Calculated results with some random noise added

When interstitial germanium (Ge_i) diffusion in bixbyite In2O3 (Ia-3) (+4 charge state) is calculated with approximate HSE06 (remark: r2SCAN's barrier changed by -0.67 eV from the smaller supercell to the larger, so it may not be converged in the cell's size), the migration barrier (in all three dimensions) is 1.23 eV.
When Ca migration by the interstitial mechanism in SnO2 (P42/mnm) (rutile, charge +2) is calculated with approximate r2SCAN, the migration barrier (along [0 0 1]) is 0.36 eV.